Formula  Space group  Case  Theory  Remark  Result
C$_{2}$H$_{8}$AgAsF$_{6}$N$_{2}$  Pnma  -  ML-r2SCAN+rVV10  -  effective mass (holes) 3.0 m0
glassy Al$_{2}$O$_{3}$–SnO$_{2}$–GeO$_{2}$ (25 mol% Al$_{2}$O$_{3}$, 42.5 mol% SnO$_{2}$, 32.5 mol% GeO$_{2}$)  -  -  ML-r2SCAN with HSE06's shift  a learned potential made the glass; this method failed a lab check  predicted optical gap E$_{opt}$ from Tauc extrapolation 3.3 eV
cobalt chromium telluride (CoCrTe)  F$\bar{4}$3m  -  ML-r2SCAN, quasi-harmonic to first order  -  r2SCAN-calculated average linear thermal expansivity at T = 300 K 12 10⁻⁶/K
BaCu4P10  Fmm2  -  ML-HSE06 with spin-orbit coupling  -  predicted bandgap 1.1 eV
La$_{2}$EuGe$_{2}$S$_{8}$  Cc  (0 1 0) surface plane  ML-r2SCAN+rVV10  -  surface energy per unit area 0.7 J m-2
c-BN(110)–CaGe interface  -  -  ML-r2SCAN with HSE06 band edges  this method failed a lab check  electron Schottky barrier 1.7 eV
ML MoSi$_{2}$N$_{4}$/Td-WTe$_{2}$ interface  -  -  ML-r2SCAN+rVV10 with HSE06 band edges  this method failed a lab check  electron Schottky barrier 0.9 eV
calcium terbium oxide (CaTb$_{2}$O$_{4}$)  Fd$\bar{3}$m  calcium–terbium anti-site defect pair, charge: 0  ML-DFT (r2SCAN)  -  energy required to interchange two atoms on nearby lattice sites 0.5 eV
LaMnCo4  P-6m2  (0001) surface  ML-DFT (r2SCAN)  -  surface energy per unit area 1.7 J m-2
TiW2Cr  P4/nmm  (001) surface  ML-DFT (r2SCAN)  -  work function 3.6 eV
amorphous Si73Hf19La8 oxide  -  -  ML-r2SCAN with HSE06's shift  a learned potential made the glass; this method failed a lab check  predicted optical gap E$_{opt}$ from Tauc extrapolation 6.4 eV
Cs$_{6}$Nb$_{2}$AsF$_{18}$  P$\bar{3}$m1  -  ML-DFT (r2SCAN)  -  G 8 GPa
intermetallic Zr$_{3}$Ru$_{2}$CuIn$_{3}$  P$\bar{6}$2m  -  ML-DFT (r2SCAN)  -  E$_{f}$ -0.5 eV per atom
lanthanum gold oxide (LaAuO$_{3}$)  Pbcm  (1 2 0) surface plane, from the bulk band edges  ML-hybrid DFT (HSE06)  -  VBM depth below vacuum 6.6 eV
glassy ZrO$_{2}$–SrO (62 mol% ZrO$_{2}$, 38 mol% SrO)  -  -  ML-r2SCAN with HSE06's shift  a learned potential made the glass; this method failed a lab check  predicted optical gap E$_{opt}$ from Tauc extrapolation 5.3 eV
Nb3In on amorphous ZrO2 with 2 O/nm² between them  -  -  ML-DFT (r2SCAN)  a learned potential made the glass; this method failed a lab check  effective work function (EWF) 4.0 eV